Properties predicted by machine learning for possibly hypothetical materials (not simulated directly):

Q: What does ML-r2SCAN + spin-orbit coupling give for Sn₂SO₅ in No. 14?
A: The spin-splitting energy ΔE (CB) is 0.0 meV.

Q: What does ML-r2SCAN give for TlLi₂Ga₂Sc₃O₉ in No. 13?
A: The phonon free energy Fph(50 K) is 65.0 meV atom⁻¹.